CdMgP₂Sb₂Sr₄ in R3̄m | ML-r²SCAN+rVV10 | shear modulus: 26.1 GPa
PbMn3Mg3Cd2Tc6O24 in P1 | ML-r²SCAN+U | shear modulus: 71 GPa
BiMgRu in P4/nmm | ML-r2SCAN meta-GGA | shear modulus: 30.8 GPa
AgLa₃O₁₂W₂ in P1̄ | ML-r2SCAN meta-GGA | shear modulus: 42.4 GPa
Zn5SbMoPt6Rh2 in C2/m | ML-r2SCAN meta-GGA | shear modulus: 67 GPa
DyIn₃Se₂Te₄Ti in Amm2 | ML-r2SCAN meta-GGA | shear modulus: 18.7 GPa
LaRu₂Th in Pmmn | ML-r2SCAN meta-GGA | shear modulus: 22.5 GPa
Y3Pt5Se in P4/nmm | ML-r2SCAN meta-GGA | shear modulus: 51 GPa